Formula, Space group, Functional, Shear modulus [GPa]
Ga3AsTeSe2, Cm, ML-r2SCAN+rVV10, 28